Predictions of a model fitted to DFT for possibly hypothetical materials (not calculations).

Tl2TeS5 in No. 1 / ML-r2SCAN+rVV10 / F_vib including zero-point energy at 50 K 26.0 meV atom⁻¹